Task: estimate the ML-HSEsol result for BeZn3Se4 (P-43m) (remark: without LO-TO splitting).
Answer: highest phonon wavenumber at q = 0 (without LO–TO splitting) 470 cm-1